crystalline Lu on amorphous HfO2 with 2 O/nm² between them by ML-DFT (r2SCAN) (remark: a learned potential made the glass) => unrelaxed work of separation 4.80 J m⁻²
AgTi in contact with amorphous Al2O3 by ML-DFT (r2SCAN) (remark: a learned potential made the glass) => unrelaxed work of separation 1.37 J m⁻²
crystalline V3Hf in contact with amorphous ZrO2, interfacial oxygen 4.5 nm⁻² by ML-DFT (r2SCAN) (remark: a learned potential made the glass) => unrelaxed work of separation 3.72 J m⁻²
crystalline RuTi on amorphous ZrO2 by ML-DFT (r2SCAN) (remark: a learned potential made the glass) => unrelaxed work of separation 3.98 J m⁻²
crystalline Ru3MoNi4 in contact with amorphous Al2O3 by ML-DFT (r2SCAN) (remark: a learned potential made the glass) => unrelaxed work of separation 1.64 J m⁻²
largely disordered Ca3Ir on amorphous ZrO2 by ML-DFT (r2SCAN) (remark: a learned potential made the glass) => unrelaxed work of separation 3.67 J m⁻²
W3Nb on amorphous ZrO2 by ML-DFT (r2SCAN) (remark: a learned potential made the glass) => unrelaxed work of separation 3.28 J m⁻²
IrY in contact with amorphous ZrO2 by ML-DFT (r2SCAN) (remark: a learned potential made the glass) => unrelaxed work of separation 3.56 J m⁻²
Tl3Zr in contact with amorphous ZrO2 by ML-DFT (r2SCAN) (remark: a learned potential made the glass) => unrelaxed work of separation 1.20 J m⁻²
crystalline HfAlC2 in contact with amorphous Al2O3 by ML-DFT (r2SCAN) (remark: a learned potential made the glass) => unrelaxed work of separation 2.94 J m⁻²
PdOs in contact with amorphous HfSiO4 by ML-DFT (r2SCAN) (remark: a learned potential made the glass) => unrelaxed work of separation 0.65 J m⁻²
TcCd in contact with amorphous HfO2, interfacial oxygen 4.5 nm⁻² by ML-DFT (r2SCAN) (remark: a learned potential made the glass) => unrelaxed work of separation 2.42 J m⁻²
largely disordered BeW in contact with amorphous Al2O3, interfacial oxygen 4.5 nm⁻² by ML-DFT (r2SCAN) (remark: a learned potential made the glass) => unrelaxed work of separation 2.14 J m⁻²
Sr3Au in contact with amorphous HfO2, interfacial oxygen 7 nm⁻² by ML-DFT (r2SCAN) (remark: a learned potential made the glass) => unrelaxed work of separation 2.95 J m⁻²
crystalline Hf3ZrC4 in contact with amorphous Al2O3 by ML-DFT (r2SCAN) (remark: a learned potential made the glass) => unrelaxed work of separation 1.49 J m⁻²
Ti3Ru in contact with amorphous HfO2 by ML-DFT (r2SCAN) (remark: a learned potential made the glass) => unrelaxed work of separation 3.76 J m⁻²
crystalline MoNi on amorphous HfO2 by ML-DFT (r2SCAN) (remark: a learned potential made the glass) => unrelaxed work of separation 2.63 J m⁻²
crystalline W3HfN4 in contact with amorphous HfSiO4 by ML-DFT (r2SCAN) (remark: a learned potential made the glass) => unrelaxed work of separation 0.91 J m⁻²
Pb3Ta in contact with amorphous ZrO2 by ML-DFT (r2SCAN) (remark: a learned potential made the glass) => unrelaxed work of separation 0.37 J m⁻²
Co3Tl in contact with amorphous HfO2 by ML-DFT (r2SCAN) (remark: a learned potential made the glass) => unrelaxed work of separation 0.40 J m⁻²
crystalline Ru3Cr on amorphous HfO2 with 7 O/nm² between them by ML-DFT (r2SCAN) (remark: a learned potential made the glass) => unrelaxed work of separation 1.92 J m⁻²
Lu3Zr in contact with amorphous Al2O3 by ML-DFT (r2SCAN) (remark: a learned potential made the glass) => unrelaxed work of separation 4.23 J m⁻²
V3Ti in contact with amorphous HfSiO4 by ML-DFT (r2SCAN) (remark: a learned potential made the glass) => unrelaxed work of separation 2.71 J m⁻²
TaPb in contact with amorphous SiO2 by ML-DFT (r2SCAN) (remark: a learned potential made the glass) => unrelaxed work of separation 0.07 J m⁻²
WSi in contact with amorphous ZrO2, interfacial oxygen 2 nm⁻² by ML-DFT (r2SCAN) (remark: a learned potential made the glass) => unrelaxed work of separation 2.60 J m⁻²
Bi3Pt on amorphous ZrO2 with 7 O/nm² between them by ML-DFT (r2SCAN) (remark: a learned potential made the glass) => unrelaxed work of separation 2.32 J m⁻²
CoSn in contact with amorphous ZrO2 by ML-DFT (r2SCAN) (remark: a learned potential made the glass) => unrelaxed work of separation 0.40 J m⁻²
crystalline MoTc on amorphous HfO2 with 2 O/nm² between them by ML-DFT (r2SCAN) (remark: a learned potential made the glass) => unrelaxed work of separation 2.69 J m⁻²
crystalline MoSnN2 in contact with amorphous HfO2 by ML-DFT (r2SCAN) (remark: a learned potential made the glass) => unrelaxed work of separation 1.41 J m⁻²
FeSb in contact with amorphous ZrO2 by ML-DFT (r2SCAN) (remark: a learned potential made the glass) => unrelaxed work of separation 0.26 J m⁻²
crystalline Cr3Ta in contact with amorphous Al2O3 by ML-DFT (r2SCAN) (remark: a learned potential made the glass) => unrelaxed work of separation 3.23 J m⁻²
largely disordered LaTc in contact with amorphous Al2O3, interfacial oxygen 2 nm⁻² by ML-DFT (r2SCAN) (remark: a learned potential made the glass) => unrelaxed work of separation 3.31 J m⁻²